Compound & Symmetry & System & Functional & Remark & Result \\
\hline
I2 Se2 U1 & C2/m, No. 12 & - & ML-r2SCAN+rVV10 & - & CBM effective mass 14.1 m_e \\
Ge(111) (Fd$\bar{3}$m) covered by BaF$_{2}$(110) (Fm$\bar{3}$m) & - & - & ML-r2SCAN+rVV10 with HSE06 band edges & - & valence band offset of BaF$_{2}$ with respect to Ge -5.34 eV \\
IrTe$_{2}$/InGaAs$_{2}$(110) & - & - & ML-r²SCAN & - & interfacial energy σ 0.53 J/m2 \\
La$_{2}$NiRh$_{3}$As$_{4}$ & P$\bar{4}$m2, tetragonal & - & ML-r²SCAN & - & estimated energy band gap 0.00 eV \\
Cu (copper) & - & Te in dilute solid solution & ML-r²SCAN & - & heat of solution with respect to the pure elemental solute 1.29 eV \\
WO(P$_{2}$O$_{7}$) & C2/m, monoclinic & fluorine substituting for oxygen (F$_{O}$) & ML-HSE & further charges may be stable & trap level E$_{t}$ − E$_{v}$ (0/+) 2.57 eV \\
Cr$_{2}$Ga$_{4}$IrRh & P$\bar{4}$2m, tetragonal & - & ML-r²SCAN & - & estimated energy band gap 0.00 eV \\
Ni(111) on NaCl(001) (rock salt structure) & - & - & ML-r2SCAN+rVV10 with HSE06 band edges & - & n-type Schottky barrier height 2.73 eV \\
PtAs2 & Pa-3 & C on As's site & ML-r2SCAN with HSE06 band edges & further charges may be stable & trap level E$_{t}$ − E$_{v}$ (−/0) 0.02 eV \\
PdSn/β-Ga$_{2}$O$_{3}$($\bar{2}$01) & - & - & ML-r2SCAN with HSE06 band edges & this method failed a lab check & n-type Schottky barrier height 0.73 eV \\
amorphous Ge$_{0.41}$Si$_{0.24}$Se$_{0.35}$ & - & - & ML-r2SCAN+rVV10 & a learned potential made the glass & per-atom formation energy -0.05 eV atom⁻¹ \\
Ca$_{5}$NbCN$_{6}$ & C2/c, monoclinic & nitrogen interstitial (N$_{i}$) & ML-HSE & further charges may be stable & trap level E$_{t}$ − E$_{v}$ (−/0) 0.72 eV \\